{"formula": "Ag₄Mg", "sg": "Pnma", "xc": "ML-HSE06", "estimated band gap [eV]": 0.00}
{"formula": "Al₄Ba₆O₁₅Y₂", "sg": "P2/c", "xc": "ML-HSE06", "estimated band gap [eV]": 5.67}
{"formula": "Y8Ge3Se4S", "sg": "R-3m", "xc": "ML-HSE06", "estimated band gap [eV]": 0.00}
{"formula": "AlRhSe3", "sg": "P21/c", "xc": "ML-HSE06", "estimated band gap [eV]": 1.39}
{"formula": "Al3Cr2SbP4", "sg": "Ama2", "xc": "ML-HSE06", "estimated band gap [eV]": 0.08}
{"formula": "GdLu₆O₁₂Sc", "sg": "Ia3̄", "xc": "ML-G0W0 with spin-orbit coupling", "estimated band gap [eV]": 5.81}
{"formula": "Li₇NbO₆", "sg": "R3", "xc": "ML-GW (G₀W₀@r2SCAN)", "estimated band gap [eV]": 6.57}
{"formula": "CsI₈In₂Rb", "sg": "P3̄", "xc": "ML-HSE06", "estimated band gap [eV]": 3.40}